Estimated by a model fitted to DFT

Within estimated r²SCAN+rVV10, P-3m1 Ti2O(0001) on Pm-3m LaSn3(111) is found to have an interfacial work of separation of 2.84 J m-2.
P21/c MoO2(010) on Fm-3m Ag(111) was studied in estimated r²SCAN+rVV10, where its interfacial work of separation equals 0.8 J m-2.
Pm-3m ScPt3(100) on I-42d CuInSe2(110) was studied in estimated r²SCAN+rVV10 (remark: this method failed a lab check: work of separation), where its interfacial work of separation equals 1.92 J m-2.
Within estimated r²SCAN+rVV10, P-6m2 WC(10-10) on Pca21 ZrO2(110) (remark: this method failed a lab check: work of separation) is found to have an interfacial work of separation of 1.51 J m-2.
P63/mmc Co(10-11) on R-3c Ga2O3(0001) was studied in estimated r²SCAN+rVV10 (remark: this method failed a lab check: work of separation), where its interfacial work of separation equals 1.68 J m-2.
R3m CsGeI3(11-20) on Fm-3m ZrO2(110) was studied in estimated r²SCAN+rVV10, where its interfacial work of separation equals 0.49 J m-2.
P42/mnm Ti2N(110) on P-3m1 MgI2(0001) was studied in estimated r²SCAN+rVV10 (remark: this method failed a lab check: work of separation), where its interfacial work of separation equals 0.49 J m-2.
P63/mmc Tc(10-11) on P63/mmc Zr(10-11) was studied in estimated r²SCAN+rVV10, where its interfacial work of separation equals 4.82 J m-2.
Within estimated r²SCAN+rVV10, Pnma SrIn2O4(001) on R-3m Th3N4(0001) is found to have an interfacial work of separation of 1.51 J m-2.
R-3m PdCoO2(01-12) on P63mc InN(11-20) was studied in estimated r²SCAN+rVV10 (remark: this method failed a lab check: work of separation), where its interfacial work of separation equals 1.73 J m-2.
Within estimated r²SCAN+rVV10, I-42d CuInSe2(110) on Fm-3m Rb2Te(110) is found to have an interfacial work of separation of 0.57 J m-2.
Within estimated r²SCAN+rVV10, P63/mmc GaSe(0001) on P-4m2 HgCdTe2(112) [zincblende (110)] is found to have an interfacial work of separation of 0.2 J m-2.